Rough figures, taken from calculations and perturbed at random

Rh (Fm-3m), substitutional Ga on the Rh sublattice diffusing with a Rh vacancy, fcc by approximate r2SCAN → migration barrier (in all three dimensions) 1.85 eV
Hf0.5Zr0.5O2 in hafnia's polar orthorhombic form, with Hf and Zr in alternate (001) planes, W on the Hf sublattice in the first coordination shell of an interstitial H atom by approximate HSE06 → binding energy (positive if they attract) (between neutral defects) 1.54 eV
WSe2, Mn atom at an interstitial site in the +2 charge state, bulk 2H, unpaired electrons: 5 by approximate r2SCAN → migration barrier (within the (0 0 1) plane) 0.92 eV
zinc-blende InP, Be on the In sublattice and a single In vacancy on neighbouring sites by approximate HSE06 (remark: Be_In–v_In(0) can rearrange into a lower defect; the host may rearrange around Be_In–v_In(0); Be_In–v_In can rearrange into a lower defect) → thermodynamic 0/-3 level above the valence band 0.94 eV
4H-CSi, defect pair of a Sc substitutional on Si and a vanadium substitutional on Si by approximate DFT-HSE06 → binding energy (positive if they attract) (Sc_Si(0) + vanadium_Si(+1) → Sc_Si–vanadium_Si(+1)) 0.44 eV
germanium, C in place of one Ge atom next to a F_i interstitial by approximate HSE06 → neutral binding energy 0.64 eV
Sc2O3, Al(i) with charge +3, bixbyite by approximate HSE06 → migration barrier (in all three dimensions) 1.97 eV
rhombohedral LaAlO3, Mg on the Al sublattice paired with the Al monovacancy at nearest-neighbour distance by approximate HSE06 (remark: the host may rearrange around v_Al(-1)) → complex binding energy for total charge -2 0.29 eV
alpha-Al2O3, first-neighbour pair formed by the O vacancy and the Y_Al substitutional defect by approximate HSE06 (remark: a lower state of Y_Al–v_O(+3) may be missing) → transition level above valence band (+3/+2) 0.45 eV
β-Ga2O3, complex of calcium on the gallium site and zinc substituting for gallium by approximate HSE06 → stabilization energy of the pair in Ca_Ga(-1) + Zn_Ga(0) → Ca_Ga–Zn_Ga(-1) 0.33 eV
hafnon, HfSiO4, Ge in interstitial configuration, q = +4 by approximate r2SCAN (remark: r2SCAN's barrier changed by +0.46 eV from the smaller supercell to the larger, so it may not be converged in the cell's size) → hopping barrier for long-range diffusion (along [0 0 1]) 1.61 eV
bixbyite Y2O3, complex of Zr at an Y site and a missing Y atom by approximate HSE06 (remark: at or just beyond a band edge in HSE06) → -2/-3 ionization level above the VBM 5.53 eV
silicon, nearest-neighbor pair of a C interstitial and Sb substituting for Si by approximate HSE06 → charge transition level (+1/0) below the conduction band minimum 0.3 eV
ZnS (F-43m), Cl migration by the interstitial mechanism, zinc-blende, charge +1 by approximate r2SCAN → kinetic barrier to long-range diffusion (in all three dimensions) 0.54 eV
wurtzite GaN, nearest-neighbor pair of substitutional Be on the Ga sublattice and substitutional Be on the Ga sublattice by approximate HSE06 → E_B (neutral) 0.78 eV
monoclinic HfO2, Ba substituting for Hf and the F_O substitutional defect side by side by approximate HSE06 → transition level above valence band (-1/-3) 6.08 eV